amorphous Y53Si31B16 oxynitride with 20% N was studied in ML-r²SCAN (remark: a learned potential made the glass), where its ε(0) equals 13.0.
Within ML-r²SCAN, a-Hf33.6Al10O4.5N51.8 (remark: a learned potential made the glass) is found to have an ε(0) of 23.3.
Within ML-r²SCAN, a-Hf19.7Si10.2Ta3O67.2 (remark: a learned potential made the glass) is found to have an ε(0) of 12.5.
a-LaSbSeS (atomic ratio La:Sb:Se:S = 9:10:64:17) was studied in ML-r²SCAN (remark: a learned potential made the glass), where its ε(0) equals 14.5.
a-SnSe (atomic ratio Sn:Se = 32:68) was studied in ML-r²SCAN (remark: a learned potential made the glass), where its ε(0) equals 17.0.
Within ML-r²SCAN, a-SiAsTe (atomic ratio Si:As:Te = 45:38:17) (remark: a learned potential made the glass) is found to have an ε(0) of 14.0.
Within ML-r²SCAN, a-Mg20.4Si20.4O55N4.1 (remark: a learned potential made the glass) is found to have an ε(0) of 7.44.
a-YCO (atomic ratio Y:C:O = 85:9:6, density 2.239 g/cm³) was studied in ML-r²SCAN (remark: a learned potential made the glass), where its ε(0) equals 16.1.